To the reader: each result here is what a machine-learned model estimates the named functional would give, not a calculation or measurement. Some random noise has been added.

Q: What is the ML-r²SCAN interface segregation energy for a substitutional Te atom at the buried interface of Eu-covered Si(001) (remark: an idealized interface)? A: -5.8 eV.
In the ML-r²SCAN description of the Li_i defect sitting between the Cr3Ge film and the SiGe(001) surface (remark: an idealized interface), the dopant segregation energy (positive if the dopant prefers the semiconductor interior to every interface site) is about -0.7 eV.
The interfacial dopant segregation energy that ML-r²SCAN assigns to a single Al interstitial at the interface of Si(001) with an overlayer of TiGa3 (remark: an idealized interface) is -1.8 eV.
With ML-r²SCAN, the dopant segregation energy (best interface site relative to the semiconductor interior, negative if the interface is preferred) for the Ni3Si/SiGe(001) interface with an interstitial Sc atom (remark: an idealized interface) is about -3.1 eV.
We consider an extra Nb atom between lattice sites at the junction of RhO2 and SiGe(001) (remark: an idealized interface), for which the ML-r²SCAN bulk-to-interface segregation energy is -3.4 eV.
Checked the ML-r²SCAN interface segregation energy (lowest-energy interface site minus semiconductor bulk site) for one As atom in place of a host Ge atom placed at the CoSi2-on-Ge(001) interface (remark: an idealized interface) and got about -1.3 eV.
System: substitutional Sb on the Si site at the interface that Si(001) forms with Nb (bcc) (remark: an idealized interface); functional: ML-r²SCAN; interfacial dopant segregation energy: -1.0 eV.
Modelling ZrC (rock salt) on Si(110) with Zn substituting for Si at the interface (remark: an idealized interface) with ML-r²SCAN, one finds that the segregation energy (energy change on moving the dopant from inside the semiconductor to its most stable interface site) is about -1.41 eV.
The ML-r²SCAN functional places the segregation energy for substitutional Sn on the Si site at the junction of Ba0.8La0.2O1.1 and Si(001) (remark: an idealized interface; a learned potential made the glass) at about -0.3 eV.
ML-r²SCAN | N substituting for Ge at the boundary between Ge(110) and a film of Lu3Si5 (remark: an idealized interface) | segregation energy (dopant energy at the best interface site minus that inside the semiconductor) | about -3.0 eV
